Learned estimates of DFT results for possibly hypothetical materials (not simulated directly):

trigonal RaSr2As2 (space group P-3m1, #164) was studied in ML-r2SCAN+rVV10, where its hole effective mass equals 1.65 m₀.

tetragonal CaLaO2 (space group P4/nmm, #129) was studied in ML-r2SCAN (remark: without LO-TO splitting), where its maximum zone-center phonon frequency (no LO-TO splitting) equals 436 cm⁻¹.

Within ML-r2SCAN, orthorhombic ScMnGa4 (space group Cmcm, #63) is found to have a Drude plasma frequency of 3.64 eV.

The oxygen vacancy in triclinic WSbO5 (space group P1, #1) (in the growth that favours it most) was studied in ML-r2SCAN with HSE06 band edges (remark: further charges may be stable), where its defect formation energy with E_F halfway between the VBM and CBM equals 0.69 eV.